compound & space group & method & remark & result \\
\hline
melt-quenched amorphous Si$_{0.66}$Al$_{0.34}$O$_{1.471}$N$_{0.239}$ & - & ML-r2SCAN & a learned potential made the glass & static dielectric constant 5.68 \\
junction between β-Al$_{1.25}$In$_{0.5}$Ga$_{0.25}$O$_{3}$ and β-(Al$_{x}$Ga$_{1-x}$)$_{2}$O$_{3}$ (x = 0.375) grown on β-Ga$_{2}$O$_{3}$(001) & - & an ML model of a dielectric-dependent hybrid+SOC & this method failed a lab check & electron barrier from the first layer into the second 0.18 eV \\
NaPt$_{4}$CdB$_{2}$ & I$\bar{4}$2m & ML-r2SCAN & - & plasma frequency 4.03 eV \\
ScPt$_{3}$ contact on AlN(10$\bar{1}$0) & - & ML-r2SCAN & - & interface energy 1.88 J/m² \\